Estimates, from a fitted model

ML-estimated band gap [eV]
As3Eu2FeGa: 0.49
Cs5KN2: 0.89
HfOsTe: 0.92
MnBr3.68Cl0.32: 2.10
Na2Ca0.25Ba0.75GeTe4: 1.37
Sr0.03Zn0.97Te: 2.27
Ca3O19Ta7: 4.01
Hf2Pb3S7: 1.31
SnF5CI1.93Cl1.07O2: 2.76
Ba2CdTeS6: 2.24
I3N: 1.57
Rb2Cd(SnO3)2: 3.19
Ca2MgMoO6: 2.75
BiIrO3: 0.96
PdCo0.3Cu0.7O2: 1.02
Ga0.18Al0.82Sb: 1.46